The numbers that follow are not calculations or measurements: all are machine-learned estimates of what the specified method would give. Some random noise has been added.

Here the defect-pair binding energy (all species neutral, positive for attraction) for the nearest-neighbour configuration of an interstitial Pd atom and the Au-on-Ge substitution in SiGe, ordered as zinc blende (the real alloy is random) is given by estimated HSE06 as 1.51 eV.
Question: For the Fe interstitial in the first coordination shell of Cl at an interstitial site in rutile SnO2 (remark: all defects neutral), what is the defect-pair binding energy in estimated HSE06? Answer: 1.3 eV.
The estimated HSE06 number for the pair binding energy (energy of the isolated neutral defects minus that of the neutral pair) of the 1NN complex of a single Br atom replacing Ge with P substituting for Si in SiGe, ordered as zinc blende (the real alloy is random) is 1.69 eV.
In the estimated r2SCAN description of the Te_Si substitutional defect at the interface of Ta5Si3 on SiGe(001) (remark: an idealized interface), the best-site segregation energy (interface minus semiconductor interior) is -2.1 eV.
Note that the estimated r2SCAN work of separation (relaxed, with the impurity staying on whichever surface gives the lower energy) for the Sb(0001)/B-ended ScB2(11-21) (aluminium diboride structure) interface after the addition of 4.8 atoms/nm² of H (remark: not checked against measurements) is 0.6 J/m².
The estimated r2SCAN+rVV10 data give the relaxed work of separation (cost per unit area of detaching the film, with the impurity on the more favourable face) for Os(0001) bonded to B-ended NbB2(0001) (aluminium diboride structure) with C at a coverage of 1/3 ML in between (remark: this method has passed no lab check, and failed one on pairs that react) as about 3.0 J/m2.
Question: For a film of Rh(111) on CaCO3(10-14) (calcite structure) with B at a coverage of 1/2 ML at the interface (remark: this method failed a lab check: a work of adhesion's change between two substrates), what is the relaxed separation work in estimated r2SCAN+rVV10? Answer: about 1.12 J/m².
Note that the estimated HSE06 neutral binding energy (referenced to the two isolated neutral defects, positive if pairing is favoured) for a pair of adjacent defects in SrTiO3 comprising a single Ni atom replacing Ti and the S_O substitutional defect is 1.3 eV.
